ML estimates for real and hypothetical materials (not calculations)

Calculations on MgTiPt2Sb2 [I-42d] with ML-HSE06 yield a predicted band gap of 0.85 eV. With ML-r2SCAN, we obtain for La3InS6 [Pnnm] an electronic permittivity of 7.26.